Estimates for ideal, clean interfaces

crystal & functional & ideal work of separation (W_sep) [J/m^2] \\
\hline
Pm-3m NbRh3(111) on Pm-3m ScRh3(100) & ML-estimated r2SCAN+rVV10 & 4.63 \\